a-In0.9Ti0.1O1.55/WS2 monolayer interface | ML-r2SCAN with hybrid band edges (remark: a learned potential made the glass; this method failed a lab check) | electron barrier -0.99 eV